Please note that all values here are machine-learned estimates of the indicated method's results, not actual calculations or measurements. Some random noise has been added.

We report the surrogate DFT-r2SCAN segregation energy per dopant atom for the B-on-Si substitution at the buried interface of Ta2Ni-covered Si(001) (remark: an idealized interface) as about -0.59 eV.
The segregation energy that surrogate DFT-r2SCAN assigns to interstitial W in the interfacial region of V (bcc)/Si(110) (remark: an idealized interface) is -3.6 eV.
According to surrogate DFT-r2SCAN, the interfacial segregation energy (energy at the preferred interface site, taking the semiconductor interior as zero) for the Al_Ge substitutional defect at the boundary between Ge(111) and a film of Ta (remark: an idealized interface) equals about 0.0 eV.
Within the surrogate DFT-r2SCAN approximation, the segregation energy per dopant atom for the Sn_Si substitutional defect at an interface site in the TaGe2 (CrSi2 type)/Si(110) stack (remark: an idealized interface) takes the value -0.7 eV.
Using surrogate DFT-r2SCAN, we find that the solute segregation energy (energy with the dopant at its preferred interface site less that with it in the semiconductor) for interstitial Cu in the interfacial region of Mo3Si/Ge(001) (remark: an idealized interface) is -1.7 eV.
At the surrogate DFT-r2SCAN level, the dopant segregation energy for As occupying one Ge site at the interface between a-TiZrO4 and Ge(001) (remark: an idealized interface; a learned potential made the glass) is -0.53 eV.
